Calculated results with some random noise added

Formula	Symmetry	Case	Theory	Binding energy at E_F = the conduction band's bottom [eV]
monoclinic HfO2	P21/c	first-neighbour pair formed by a single Ba atom replacing Hf and an extra H atom between lattice sites	approximate HSE06	0